ML-r2SCAN gives a (001) slab of Al₆Ni (#63) a work function of 4.27 eV.
ML-PBEsol predicts that a (101) slab of Ti₁₂In₃Sn (#47) has a work function of 3.97 eV.
ML-r2SCAN+rVV10 gives a (111) slab of Sc₂Bi₃Te₁₂Pd₂₀ (#10) a work function of 4.64 eV.
ML-r2SCAN predicts that a (210) slab of Ti₃InGa₂ (#123) has a work function of 4.11 eV.
ML-r2SCAN+rVV10 gives the (311) surface of Sr3Cu2O (Pbam) a work function of 2.59 eV.
ML-r2SCAN predicts that a (100) slab of MgCoNi (#38) has a work function of 3.98 eV.
ML-r2SCAN predicts that the (01-11) surface of TaWMn4 (P-3m1) has a work function of 4.14 eV.
ML-r2SCAN predicts that a (011) slab of Ba₃Ca₄Au₄ (#71) has a work function of 2.42 eV.